| formula | method | remark | valence band offset (BaHf0.5Ti0.5O3 relative to BaHf0.5Sn0.5O3) [eV] |
|---|---|---|---|
| junction between BaHf0.5Ti0.5O3 and BaHf0.5Sn0.5O3 on a (001) LaScO3 substrate | an ML model of a dielectric-dependent hybrid + spin-orbit coupling | this method failed a lab check | 0.48 |